According to ML-r²SCAN, YGa6 on a ZnO(0001) substrate has an interface energy E_int of -1.00 J m⁻². According to ML-r²SCAN, the amorphous HfO2/IrHf interface (remark: a learned potential made the glass) has an unrelaxed W_sep of 3.70 J m⁻². According to ML-HSE, Bi2MgCuO6 (space group R3) has a high-frequency dielectric constant of 7.43. At the ML model of the study of a defect (r2SCAN, against HSE06's band edges) level, a P-on-N antisite defect in Na2NbPN4 (space group I-4, tetragonal) (remark: further charges may be stable) shows a defect formation energy E_f (EF at midgap, most favorable chemical potentials) of 2.53 eV. At the ML-r2SCAN with HSE06 band edges level, the Mg vacancy in SrMg5As4 (space group P-3m1, trigonal) (in the growth that favours it most) (remark: further charges may be stable) shows a formation energy for EF in the middle of the band gap of 0.60 eV. At the ML-r²SCAN level, CaMgZnHgAs2P2 (space group R3m) shows a shear modulus of 27.9 GPa. At the ML-r2SCAN+rVV10 level, the Tl(0001)/SrF2(111) interface (remark: this method failed a lab check) shows an interface separation energy of 0.31 J m⁻². According to ML-r2SCAN+rVV10 with HSE06 band edges, the Pb(001)/Sb2O3(100) interface has a barrier height ΦBn of 1.16 eV.